Estimates, from a fitted model

# ML-estimated specific resistance [microhm-centimetres]; ML-estimated total thermal conductivity [W/(m K)]; ML-estimated volume per atom [Å^3]
Hf2ScBi | 59, 15, 23.0
Ti2P3 | 130, 9, 15.41
MnCo2P | 52, 22, 11.18
Mn2F | 120, 7.5, 12.96
KRh2Se2 | 210, 4.2, 21.2
YGe2 | 58, 14, 20.6
AgCoSn | 36, 22, 16.45
Fe5Pt2 | 36, 24, 13.62